# Predictions of a model fitted to DFT (not first-principles results)

formula, symmetry, case, functional, remark, charge-state transition level (0/−) referenced to the VBM [eV]
BaGe(PO4)2, No. 12, F-on-O substitution, ML-HSE06, further charges may be stable, 4.60